Approximate values from a learned model for known or invented materials (not first-principles results)

[ML-r2SCAN+rVV10] C15H14F2P2Si in P-1: hole DOS mass mdh = 8.2 m_0
[ML-r2SCAN] Ba3CdRu2O9 in P-3m1: hole DOS mass mdh = 8.5 m_0
[ML-r2SCAN+rVV10] C5H16Cl2MgO9P2 in P-1: hole DOS mass mdh = 12.6 m_0
[ML-r2SCAN+rVV10] K2Li2PaSe4 in C2/m: hole DOS mass mdh = 27.8 m_0
[ML-r2SCAN] Sc2O(CO3)2 in C2/c: hole DOS mass mdh = 8.9 m_0
[ML-r2SCAN+rVV10] N8H9BrTe2 in Pnma: hole DOS mass mdh = 3.9 m_0
[ML-r2SCAN+rVV10] TlAc2PaS6 in R3: hole DOS mass mdh = 2.06 m_0
[ML-r2SCAN+U] ZnMg2VO6 in P1: hole DOS mass mdh = 7.1 m_0
[ML-r2SCAN+U] MgMn2O(PO4)2 in Pnma: hole DOS mass mdh = 3.88 m_0
[ML-r2SCAN] K2Ti3O5I4 in P2_1/c: hole DOS mass mdh = 2.88 m_0
[ML-r2SCAN] Li2EuSc6SiO13 in P3_121: hole DOS mass mdh = 33.1 m_0
[ML-r2SCAN+rVV10] Au6H6F4N2O3 in P2_1: hole DOS mass mdh = 2.79 m_0